Estimates, from a fitted model

Columns: ML-estimated thermal conductivity [W/mK]; ML-estimated shear modulus [GPa]; ML-estimated characteristic Debye temperature [K]
Ge0.8Si0.2O2 is 6.4 35.4 422
La10DyRe3O27 is 1.67 55 369
Mg2Sn0.81Si0.19 is 3.82 35.4 376
Nb3.15Ge0.85 is 13.2 77 316
Rb0.8Fe1.59Ni0.01SeS is 1.71 13.9 197
HBrO3 is 1.47 11.4 247
ScIO is 4.04 24.4 247
Yb2Nd2Er2Si6O21 (C2/m, no. 12) is 3.61 64 471
Ni3Sb4Se3 (I-43d, no. 220) is 15.3 43.0 265
Sr2SnTe3F2 is 1.07 18.6 203
Ba0.0101Ca0.9979Mg0.984Fe0.005Mn0.003C2O6 is 5.4 46.2 574
Na4LiFeSi4O12 is 2.52 32.3 508
SnP2O3S3 is 1.90 15.3 252
RbC4SO3Cl9 (P21/c) is 0.87 4.28 160
RbGd(MoO4)2 is 2.42 21.8 275
ordered Mg2Sn0.75Si0.25 is 3.84 36.6 385
Ba2Se3 (R-3m) is 0.87 15.6 175
Na3Bi2P3S12 is 0.82 13.8 223
Cr0.94Ga0.06AgSe2 is 0.495 21.8 177
ZnSn is 64 18.5 204
CGe0.1Si0.9 is 125 188 1046
Cd0.34Mg0.66Te is 2.00 12.6 177
Hf0.8Sn0.2S2 is 3.23 25.9 235
Zr2Ti2Mn2TeSe9 is 1.02 25.3 227
Mo2Se8Zr is 1.46 16.2 189
Bi2GeSe4 is 0.76 21.9 179
Sb0.41As1.59 is 1.94 27.6 246
Tm4Hf4ReAgO18 is 2.00 66 377
SmLaO3 is 2.14 62 388
TlBaCl3 is 0.51 10.1 155
SrGePbO4 is 1.68 32.7 299
YbTmSe3 is 1.24 28.9 208